Learned estimates of DFT results for known or invented materials (not first-principles results)

formula, method, remark, estimated Tauc band gap [eV]
amorphous Si64Ge18Sr18 oxide, ML-r2SCAN with HSE06's shift, a learned potential made the glass; this method failed a lab check, 5.8
"aluminum magnesium hafnium silicon oxide glass (Mg/(Al+Mg+Hf+Si) = 0.19, Hf/(Al+Mg+Hf+Si) = 0.12, Si/(Al+Mg+Hf+Si) = 0.05)", ML-r2SCAN with HSE06's shift, a learned potential made the glass; this method failed a lab check, 5.8
"S-As-Ag glass (25 at.% As and 12 at.% Ag, balance S)", ML-r2SCAN with HSE06's shift, a learned potential made the glass; this method failed a lab check, 1.7
amorphous La37Se26Mo20Ga17 oxide, ML-r2SCAN with HSE06's shift, a learned potential made the glass; this method failed a lab check, 4.1
amorphous Hf92Lu8 oxide, ML-r2SCAN with HSE06's shift, a learned potential made the glass; this method failed a lab check, 5.5
amorphous Fe oxide, ML-r2SCAN with HSE06's shift, a learned potential made the glass; this method failed a lab check, 3.8
amorphous Hf49Zr31Al20 oxynitride with 31% N, ML-r2SCAN with HSE06's shift, a learned potential made the glass; this method failed a lab check, 3.6
"Se-Si-Te-S glass (22 at.% Si, 20 at.% Te and 12 at.% S, balance Se)", ML-r2SCAN with HSE06's shift, a learned potential made the glass; this method failed a lab check, 1.4
"Se-Te-Sb glass (30 at.% Te and 21 at.% Sb, balance Se)", ML-r2SCAN with HSE06's shift, a learned potential made the glass; this method failed a lab check, 0.8
"Te-Se-Sn-In glass (36 at.% Se, 7 at.% Sn and 5 at.% In, balance Te)", ML-r2SCAN with HSE06's shift, a learned potential made the glass; this method failed a lab check, 0.7
amorphous Si94B6 oxynitride with 47% N, ML-r2SCAN with HSE06's shift, a learned potential made the glass; this method failed a lab check, 5.1
"HfAlLaON glass (30.2 at.% Hf, 6 at.% Al, 3.6 at.% La, 31.3 at.% O and 28.9 at.% N)", ML-r2SCAN with HSE06's shift, a learned potential made the glass; this method failed a lab check, 3.4
"silicon lanthanum boron aluminum oxide glass (La/(Si+La+B+Al) = 0.23, B/(Si+La+B+Al) = 0.22, Al/(Si+La+B+Al) = 0.18)", ML-r2SCAN with HSE06's shift, a learned potential made the glass; this method failed a lab check, 6.6
amorphous Si69La16B10Al5 oxide, ML-r2SCAN with HSE06's shift, a learned potential made the glass; this method failed a lab check, 6.6
amorphous La65Cr35 oxynitride with 79% N, ML-r2SCAN with HSE06's shift, a learned potential made the glass; this method failed a lab check, 2.9
"Ti-As glass (6 at.% As, balance Ti)", ML-r2SCAN with HSE06's shift, a learned potential made the glass; this method failed a lab check, 2.9
"Te-P glass (9 at.% P, balance Te)", ML-r2SCAN with HSE06's shift, a learned potential made the glass; this method failed a lab check, 0.5
"SiBaON glass (33.7 at.% Si, 8.4 at.% Ba, 22 at.% O and 35.9 at.% N)", ML-r2SCAN with HSE06's shift, a learned potential made the glass; this method failed a lab check, 4.5
"lanthanum aluminum tantalum oxide glass (Al/(La+Al+Ta) = 0.34, Ta/(La+Al+Ta) = 0.3)", ML-r2SCAN with HSE06's shift, a learned potential made the glass; this method failed a lab check, 5.2
"Se-As-Te-Sn glass (35 at.% As, 12 at.% Te and 4 at.% Sn, balance Se)", ML-r2SCAN with HSE06's shift, a learned potential made the glass; this method failed a lab check, 1.2
"zinc zirconium indium barium oxide glass (Zr/(Zn+Zr+In+Ba) = 0.35, In/(Zn+Zr+In+Ba) = 0.09, Ba/(Zn+Zr+In+Ba) = 0.06)", ML-r2SCAN with HSE06's shift, a learned potential made the glass; this method failed a lab check, 3.9
"indium calcium titanium phosphorus oxide glass (Ca/(In+Ca+Ti+P) = 0.16, Ti/(In+Ca+Ti+P) = 0.07, P/(In+Ca+Ti+P) = 0.03)", ML-r2SCAN with HSE06's shift, a learned potential made the glass; this method failed a lab check, 2.7
"magnesium silicon aluminum oxide glass (Si/(Mg+Si+Al) = 0.34, Al/(Mg+Si+Al) = 0.25)", ML-r2SCAN with HSE06's shift, a learned potential made the glass; this method failed a lab check, 5.7
amorphous Si8Ge9Te40S43, ML-r2SCAN with HSE06's shift, a learned potential made the glass; this method failed a lab check, 0.9